Mg2NiH4 in #15 by ML-r2SCAN -> CBM effective mass 0.7 m_e
BaSr2MnAlB2O9 in #5 by ML-r2SCAN+U -> CBM effective mass 2.6 m_e
Sr2NdTaO6 in Fm-3m by ML-r2SCAN -> CBM effective mass 0.7 m_e
CaZnGa2B4O11 in #155 by ML-r2SCAN -> CBM effective mass 0.5 m_e
Tl2SrBr3F in #65 by ML-r2SCAN+U+rVV10 -> CBM effective mass 0.5 m_e
Cs3TaP8 in I4/mcm by ML-r2SCAN -> CBM effective mass 1.7 m_e
K4NiF6 in #167 by ML-r2SCAN+U -> CBM effective mass 21 m_e
LiVGaAsSe6 in #2 by ML-r2SCAN+rVV10 -> CBM effective mass 3 m_e
Ta3PoI7 in P3m1 by ML-r2SCAN+rVV10 -> CBM effective mass 1.3 m_e
Li2SrSiO4 in P3121 by ML-r2SCAN -> CBM effective mass 0.5 m_e
Na3HoTm2F12 in Cmc21 by ML-r2SCAN -> CBM effective mass 0.6 m_e
RbBrO3 in R3m by ML-r2SCAN -> CBM effective mass 0.8 m_e
BaTbSc2AgTe6 in #1 by ML-r2SCAN+rVV10 -> CBM effective mass 0.6 m_e
Al2Ga3Ag3S9 in Cm by ML-r2SCAN+rVV10 -> CBM effective mass 0.25 m_e
RbAg2Br2Cl in #11 by ML-r2SCAN+rVV10 -> CBM effective mass 0.4 m_e
Ga(CH3ON)2(HCO2)3 in #5 by ML-r2SCAN -> CBM effective mass 9 m_e
TiAl2Fe2CuSnO10 in #15 by ML-r2SCAN+U -> CBM effective mass 5 m_e
Rb3Tl2Br5 in #71 by ML-r2SCAN+rVV10 -> CBM effective mass 0.6 m_e
BaScLiS3 in #63 by ML-r2SCAN+rVV10 -> CBM effective mass 0.6 m_e
LaYCu2O4 in #164 by ML-r2SCAN -> CBM effective mass 1.0 m_e
Sr2CeHfO6 in #14 by ML-r2SCAN -> CBM effective mass 48 m_e
LuPaO4 in I41/amd by ML-r2SCAN -> CBM effective mass 4 m_e
ordered Al2Si0.4Ge0.6O5 in #8 by ML-r2SCAN -> CBM effective mass 0.5 m_e
H21C11N18ClO8 in #2 by ML-r2SCAN+rVV10 -> CBM effective mass 17 m_e